BaGa4O7 (Pmn21, orthorhombic), substitutional Sm impurity at the Ba site by ML-HSE06 hybrid DFT (remark: further charges may be stable; 4f levels left out) → transition level above valence band (+1/0) 4.5 eV
HgBeTe2 (I-42d, tetragonal), substitutional Al impurity at the Be site by ML-DD-RSH-CAM (remark: further charges may be stable) → transition level above valence band (+1/0) 2.1 eV